According to ML-r2SCAN meta-GGA, Sr5Sc3 [Cmmm, No. 65] has an elastic stiffness constant C11 of 35 GPa. According to ML-r2SCAN meta-GGA, Sc5Ga2Te [I4/mcm, No. 140] has an elastic stiffness constant C11 of 143 GPa. At the ML-r2SCAN meta-GGA level, Sc12Zn3Ni6IrRh2 [P6_3mc, No. 186] shows an elastic stiffness constant C11 of 173 GPa. According to ML-r²SCAN+rVV10 and r²SCAN, FrAg2TaSe4 [P21/c] has an elastic stiffness constant C11 of 35 GPa. According to ML-r2SCAN meta-GGA, Ca2Mg3IrSi4 [P-4m2] has an elastic stiffness constant C11 of 116 GPa. At the ML-r²SCAN+rVV10 level, Y6NiSb2 [P-62m, No. 189] shows an elastic stiffness constant C11 of 112 GPa. At the ML-r2SCAN meta-GGA level, Y3AlZnIn [Amm2, No. 38] shows an elastic stiffness constant C11 of 104 GPa. At the ML-r2SCAN meta-GGA level, CuFe7 [I4/mmm, No. 139] shows an elastic stiffness constant C11 of 218 GPa.